formula & symmetry & case & functional & result \\
\hline
tetragonal Mg21Cd4In2 intermetallic & P-42_1m & (212) facet & ML-RPBE & *COOH adsorption energy ΔE from RPBE -1.14 eV \\
(101)-oriented tetragonal barium yttrium oxide Ba3Y2O5 surface & I4/mmm & - & an ML model of the study of adsorption in HSE06 (starting from r2SCAN+rVV10's structures) & CO adsorption energy (HSE06) -1.68 eV \\
cubic La3MnFe3Ni6 intermetallic & Fm-3m & (100) facet & ML-RPBE & *CO adsorption energy ΔE from RPBE -1.92 eV \\
cubic CuReGa2 intermetallic & Fm-3m & (111) facet & ML-DFT-r2SCAN & chlorine adsorption energy calculated with the r²SCAN functional -1.20 eV \\